Estimates, from a fitted model

Columns: ML-estimated band gap E_g [electronvolts]; ML-estimated bulk modulus B [GPa]; ML-estimated mean atomic volume [Å³]
AlI3O9 (space group #173) = 4.2, 38, 14.26
Ga1.4In0.6Se3 = 2.2, 39, 25.8
HY(CN2)2 = 4.4, 78, 11.70
Cd3Na2Se4O12 (space group #2) = 4.7, 42, 14.84
HfSe5 (space group #63) = 0.65, 28, 25.6
Nb2LaCsSe7 = 1.0, 29, 28.7
Lu0.7Tb0.3VO4 = 3.6, 140, 13.15
HoCsGeSe4 = 2.2, 22, 30.7
Ag2As1.9Sb0.1H2O7 = 3.1, 51, 12.46
YHg3C6N6 (space group #60) = 4.8, 19, 20.4
Ag3.7Ba6Sn3.3S16 = 2.2, 46, 25.8
Li8SN2 = 2.8, 50, 11.08
B6Sn0.01C0.99 = 1.4, 220, 7.71
Rb2Ho4Cu4S9 = 2.0, 58, 21.6
potassium gallium disulfide = 3.7, 31, 24.9
Ba0.9Sr0.1In2Te4 = 1.4, 22, 36.9
SnH2CCl2 = 4.0, 10, 19.62
Cu0.15Bi1.88Sb0.12S3 = 1.0, 38, 25.1
AgTb2RbSe4 = 1.8, 47, 27.2
ZnSiH2O4 = 6.1, 60, 11.08
PbBi6Sr3Se13 = 0.49, 45, 28.6
PbIrNb = 0.8, 160, 20.3
Cu2Mg3P10 = 1.3, 74, 18.25
K0.75Rb4.25Li6B11O22 (space group C2) = 6.4, 39, 12.26
Ba2P1.53Sb0.47O5 = 3.4, 55, 17.22
SiBi0.1Sb0.9Te3 = 0.51, 31, 31.9
EuSe0.95S0.05 = 2.1, 52, 29.5
In0.8Ga0.2As0.48P0.52 = 1.1, 66, 25.4
V0.1As1.9O5 = 3.5, 76, 12.43
Au18Bi3AsTe0.1S15.9 = 1.4, 41, 21.8
In0.1Sn0.9NF (space group #166) = 2.7, 100, 13.87
Tl2CdSn0.1Ge0.9Te4 = 0.73, 22, 31.2